Values estimated by a neural network for real and hypothetical materials (not calculations):

ML-r²SCAN and PBEsol+U run on Ca2SnGeS4 (Ibam) finished: optical index n = 3.28
ML-r2SCAN run on Sr2ZnSiS5 (P4/nmm) finished: optical index n = 2.17
ML-r²SCAN and r²SCAN+rVV10 run on Cs2PdSe2 (Immm) finished: optical index n = 2.46
ML-HSE06 run on CaY2ZrS6 (C2/m) finished: optical index n = 2.32
ML-HSE06 run on Y3Cr4BiO20 (P-1) finished: optical index n = 1.88
ML-HSE06 run on KInMo2O8 (P2_12_12) finished: optical index n = 1.76
ML-r²SCAN and r²SCAN+rVV10 run on BaTa2S4 (Pbcm) finished: optical index n = 3.21
ML-r²SCAN and r²SCAN+rVV10 run on MgTl2S2Se2 (C2) finished: optical index n = 2.69